These calculated values have been blurred a little, so none is exact.

Within approximate r²SCAN, the segregation energy at the deepest site for Zr dissolved in W at 650 K comes to -0.91 eV.
In this work, the binding energy (positive if they attract) (between neutral defects) for a defect pair of Al incorporated on the Hf sublattice and Y incorporated on the Hf sublattice (AlHf–YHf) in ordered Hf0.5Zr0.5O2 (Pc, no. 7, alloy in an ordered configuration) (remark: the host may rearrange around Al_Hf–Y_Hf(0)) at the approximate HSE level is 1.8 eV.
The table lists the approximate HSE06+SOC hole barrier from the first layer into the second for the GaAs/Al0.125Ga0.875As0.9375P0.0625 heterojunction grown on GaAs(001) as about 0.01 eV.
For Zn on Si's site next to interstitial F in diamond cubic Si (Fd-3m), approximate HSE gives the binding energy (positive if they attract) (between neutral defects) as 2.31 eV.
For the In0.9375Ga0.0625As0.8125Sb0.1875/AlSb heterojunction grown on GaAs0.0625Sb0.9375(001), the approximate HSE06+SOC hole barrier from the first layer into the second is about 0.3 eV.
Applied to boron substituted for aluminum or indium at the interface between In0.5Al0.5As and the InP(001) substrate (1.43×10¹⁴ cm⁻²), approximate r²SCAN gives the partition energy (inside In0.5Al0.5As less inside InP) as about 0.11 eV.
The approximate HSE data give the transition level above valence band (-1/-2) for a defect pair of Li incorporated on the Al sublattice and Y incorporated on the Al sublattice (LiAl–YAl) in wurtzite AlN (P63mc, no. 186) as about 1.7 eV.
As for a largely disordered La gate electrode on HfO2, with 7 O/nm² at the interface (remark: a learned potential made the glass), the unrelaxed work of separation with approximate r²SCAN comes out at 3.74 J/m².
